* Zr0.49Sn0.35Nb0.16O2.08 glass: ML-r2SCAN+rVV10 (remark: a learned potential made the glass) bond length (mean) 2.09 Å
* Nb0.6Ge0.31W0.09O2.39 glass: ML-r2SCAN+rVV10 (remark: a learned potential made the glass) bond length (mean) 1.88 Å
* Ta0.74Hf0.22Ti0.04O2.37 glass: ML-r2SCAN+rVV10 (remark: a learned potential made the glass) bond length (mean) 1.99 Å
* silicon-carbon-nitrogen glass (2 at.% Si, 89 at.% C and 9 at.% N, 3.354 g/cm3): ML-r2SCAN+rVV10 (remark: a learned potential made the glass) bond length (mean) 1.53 Å
* Si0.53Ge0.26Te0.21 glass: ML-r2SCAN+rVV10 (remark: a learned potential made the glass) bond length (mean) 2.46 Å
* Fe0.49B0.43C0.08 glass: ML-r²SCAN (remark: a learned potential made the glass) bond length (mean) 2.26 Å
* hafnium magnesium oxynitride glass (Hf0.67Mg0.33O1.194N0.317): ML-r2SCAN+rVV10 (remark: a learned potential made the glass) bond length (mean) 2.09 Å
* B0.27W0.26Ge0.24Ga0.23O2.01 glass: ML-r2SCAN+rVV10 (remark: a learned potential made the glass) bond length (mean) 1.73 Å
* C0.5H0.38Fe0.12 glass (2.258 g/cm3): ML-r2SCAN+rVV10 (remark: a learned potential made the glass) bond length (mean) 1.66 Å
* amorphous Ge69Si31 oxide: ML-r2SCAN+rVV10 (remark: a learned potential made the glass) bond length (mean) 1.71 Å
* In0.42Zn0.29Ti0.19Te0.1O1.5 glass: ML-r2SCAN+rVV10 (remark: a learned potential made the glass) bond length (mean) 2.06 Å
* Al0.41Ba0.22Ti0.2Sr0.17O1.41 glass: ML-r2SCAN+rVV10 (remark: a learned potential made the glass) bond length (mean) 2.28 Å
* Se0.63Ge0.3As0.07 glass: ML-r2SCAN+rVV10 (remark: a learned potential made the glass) bond length (mean) 2.39 Å
* amorphous Ge15Sb14Ga5Te66: ML-r2SCAN+rVV10 (remark: a learned potential made the glass) bond length (mean) 2.77 Å
* Nb0.93Ni0.07 glass (2.506 g/cm3): ML-r2SCAN+rVV10 (remark: a learned potential made the glass) bond length (mean) 2.55 Å
* amorphous Al71La29 oxide: ML-r2SCAN+rVV10 (remark: a learned potential made the glass) bond length (mean) 2.08 Å
* Se0.78Ti0.14P0.08 glass: ML-r2SCAN+rVV10 (remark: a learned potential made the glass) bond length (mean) 2.37 Å
* amorphous As56Sn16Ta28: ML-r2SCAN+rVV10 (remark: a learned potential made the glass) bond length (mean) 2.68 Å
* Ge0.36Se0.3In0.21Sb0.13 glass: ML-r2SCAN+rVV10 (remark: a learned potential made the glass) bond length (mean) 2.64 Å
* La0.47Si0.4Zr0.13O1.77 glass: ML-r2SCAN+rVV10 (remark: a learned potential made the glass) bond length (mean) 2.22 Å
* aluminum zirconium hafnium oxynitride glass (Al0.49Zr0.31Hf0.2O0.305N0.967): ML-r2SCAN+rVV10 (remark: a learned potential made the glass) bond length (mean) 2.05 Å
* Ni glass (2.484 g/cm3): ML-r2SCAN+rVV10 (remark: a learned potential made the glass) bond length (mean) 2.21 Å
* K0.41Al0.32Si0.2Ca0.07O1.15 glass: ML-r2SCAN+rVV10 (remark: a learned potential made the glass) bond length (mean) 2.34 Å
* Al0.84Si0.09Ba0.05Sr0.02Ox glass: ML-r2SCAN+rVV10 (remark: a learned potential made the glass) bond length (mean) 1.91 Å
* amorphous Ge40Si32B28 oxide: ML-r2SCAN+rVV10 (remark: a learned potential made the glass) bond length (mean) 1.61 Å
* Ti0.55Si0.32B0.13 glass: ML-r²SCAN (remark: a learned potential made the glass) bond length (mean) 2.71 Å
* amorphous Y61Ti39 oxide: ML-r2SCAN+rVV10 (remark: a learned potential made the glass) bond length (mean) 2.18 Å
* S0.61Sb0.25Ge0.14 glass: ML-r2SCAN+rVV10 (remark: a learned potential made the glass) bond length (mean) 2.39 Å
* Te0.55Ge0.28Se0.17 glass: ML-r2SCAN+rVV10 (remark: a learned potential made the glass) bond length (mean) 2.60 Å
* Si0.58Ga0.33Mg0.09O1.75 glass: ML-r2SCAN+rVV10 (remark: a learned potential made the glass) bond length (mean) 1.75 Å
* TeHfOx glass (Te:Hf = 88:12): ML-r2SCAN+rVV10 (remark: a learned potential made the glass) bond length (mean) 1.98 Å
* Mo0.47Si0.24N0.24H0.05 glass (3.090 g/cm3): ML-r2SCAN+rVV10 (remark: a learned potential made the glass) bond length (mean) 2.08 Å